In0.3125Ga0.6875As0.375Sb0.625/MgS0.5Te0.5 on InAs(001) | ML-HSE06 + spin-orbit coupling | predicted band gap of In₀.₃₁₂₅Ga₀.₆₈₇₅As₀.₃₇₅Sb₀.₆₂₅: 0.30 eV
Si₀.₂₅Ge₀.₆₈₇₅Sn₀.₀₆₂₅–Si₁₋ₓGeₓ (x = 0.28125) heterointerface (substrate: GaAs(001)) | ML-HSE06 + spin-orbit coupling | predicted band gap of Si₀.₂₅Ge₀.₆₈₇₅Sn₀.₀₆₂₅: 0.8 eV
ZnS₁₋ₓTeₓ (x = 0.4375)–Ge heterointerface (substrate: InP(001)) | ML-HSE06 + spin-orbit coupling | predicted band gap of ZnS₀.₅₆₂₅Te₀.₄₃₇₅: 1.9 eV
Mg0.3125Cd0.0625Zn0.625O/Al0.875Ga0.125N on ZnO(0001) | ML-HSE06 + spin-orbit coupling | predicted band gap of Mg₀.₃₁₂₅Cd₀.₀₆₂₅Zn₀.₆₂₅O: 3.0 eV
InₓGa₁₋ₓAs (x = 0.4375)–GaAs₁₋ₓPₓ (x = 0.5625) heterointerface (substrate: InP(110)) | ML-HSE06 + spin-orbit coupling | predicted band gap of In₀.₄₃₇₅Ga₀.₅₆₂₅As: 0.6 eV
Al₀.₂₅Ga₀.₇₅As₀.₈₁₂₅P₀.₁₈₇₅–Cd₀.₄₃₇₅Mg₀.₅₆₂₅S₀.₅Se₀.₅ heterointerface (substrate: GaAs(001)) | ML-HSE06 + spin-orbit coupling | predicted band gap of Al₀.₂₅Ga₀.₇₅As₀.₈₁₂₅P₀.₁₈₇₅: 1.8 eV
In0.8125Ga0.1875As0.5625P0.4375/Al0.375Ga0.625As0.375Sb0.625 on InAs(001) | ML-HSE06 + spin-orbit coupling | predicted band gap of In₀.₈₁₂₅Ga₀.₁₈₇₅As₀.₅₆₂₅P₀.₄₃₇₅: 0.53 eV
In0.5625Ga0.4375As/GaAs0.375Sb0.625 on GaAs(001) | ML-HSE06 + spin-orbit coupling | predicted band gap of In₀.₅₆₂₅Ga₀.₄₃₇₅As: 0.7 eV
In0.75Al0.25P/In0.5625Ga0.4375As on Al0.4375Ga0.5625Sb(001) | ML-HSE06 + spin-orbit coupling | predicted band gap of In₀.₇₅Al₀.₂₅P: 1.0 eV
InₓGa₁₋ₓAs (x = 0.3125)–ZnSe heterointerface (substrate: GaAs(001)) | ML-HSE06 + spin-orbit coupling | predicted band gap of In₀.₃₁₂₅Ga₀.₆₈₇₅As: 0.9 eV
AlAs₀.₇₅P₀.₁₂₅Sb₀.₁₂₅–In₀.₄₃₇₅Al₀.₅₆₂₅As₀.₅₆₂₅Sb₀.₄₃₇₅ heterointerface (substrate: InAs(001)) | ML-HSE06 + spin-orbit coupling | predicted band gap of AlAs₀.₇₅P₀.₁₂₅Sb₀.₁₂₅: 1.0 eV
In₀.₆₂₅Al₀.₂₅Ga₀.₁₂₅As–InAs₁₋ₓPₓ (x = 0.75) heterointerface (substrate: GaAs(110)) | ML-HSE06 + spin-orbit coupling | predicted band gap of In₀.₆₂₅Al₀.₂₅Ga₀.₁₂₅As: 0.9 eV
AlₓGa₁₋ₓAs (x = 0.375)–AlP heterointerface (substrate: Si₀.₅Ge₀.₅(001)) | ML-HSE06 + spin-orbit coupling | predicted band gap of Al₀.₃₇₅Ga₀.₆₂₅As: 1.7 eV
In0.0625Al0.9375As0.0625P0.9375/AlAs0.3125P0.6875 on GaAs(001) | ML-HSE06 + spin-orbit coupling | predicted band gap of In₀.₀₆₂₅Al₀.₉₃₇₅As₀.₀₆₂₅P₀.₉₃₇₅: 1.9 eV
CdSe/In0.5625Al0.4375As0.1875Sb0.8125 on In0.25Ga0.75As(001) | ML-HSE06 + spin-orbit coupling | predicted band gap of CdSe: 1.3 eV
InₓGa₁₋ₓAs (x = 0.1875)–AlₓGa₁₋ₓAs (x = 0.8125) heterointerface (substrate: GaP(110)) | ML-HSE06 + spin-orbit coupling | predicted band gap of In₀.₁₈₇₅Ga₀.₈₁₂₅As: 0.8 eV
AlAs₁₋ₓPₓ (x = 0.25)–Hg₀.₀₆₂₅Zn₀.₉₃₇₅S₀.₅₆₂₅Te₀.₄₃₇₅ heterointerface (substrate: Si₀.₇₅Ge₀.₂₅(001)) | ML-HSE06 + spin-orbit coupling | predicted band gap of AlAs₀.₇₅P₀.₂₅: 1.8 eV
In₀.₂₅Al₀.₁₂₅Ga₀.₆₂₅As–InₓAl₁₋ₓSb (x = 0.1875) heterointerface (substrate: In₀.₁₂₅Ga₀.₈₇₅As(001)) | ML-HSE06 + spin-orbit coupling | predicted band gap of In₀.₂₅Al₀.₁₂₅Ga₀.₆₂₅As: 1.1 eV
Al0.5Ga0.5As0.125P0.875/In0.0625Al0.875Ga0.0625P on GaAs(001) | ML-HSE06 + spin-orbit coupling | predicted band gap of Al₀.₅Ga₀.₅As₀.₁₂₅P₀.₈₇₅: 1.8 eV
Al0.0625Ga0.9375P/AlP on GaAs(110) | ML-HSE06 + spin-orbit coupling | predicted band gap of Al₀.₀₆₂₅Ga₀.₉₃₇₅P: 1.7 eV
GaAs₁₋ₓSbₓ (x = 0.5)–In₀.₁₈₇₅Al₀.₈₁₂₅As₀.₈₁₂₅Sb₀.₁₈₇₅ heterointerface (substrate: InP(001)) | ML-HSE06 + spin-orbit coupling | predicted band gap of GaAs₀.₅Sb₀.₅: 0.7 eV
In₀.₅₆₂₅Ga₀.₄₃₇₅As₀.₀₆₂₅P₀.₉₃₇₅–GaAs heterointerface (substrate: Ge(110)) | ML-HSE06 + spin-orbit coupling | predicted band gap of In₀.₅₆₂₅Ga₀.₄₃₇₅As₀.₀₆₂₅P₀.₉₃₇₅: 1.8 eV
Ge/Si0.78125Ge0.21875 on GaAs(001) | ML-HSE06 + spin-orbit coupling | predicted band gap of Ge: 0.7 eV
In₀.₁₂₅Al₀.₈₇₅As₀.₅Sb₀.₅–In₀.₆₂₅Al₀.₁₂₅Ga₀.₂₅As heterointerface (substrate: InAs(110)) | ML-HSE06 + spin-orbit coupling | predicted band gap of In₀.₁₂₅Al₀.₈₇₅As₀.₅Sb₀.₅: 1.4 eV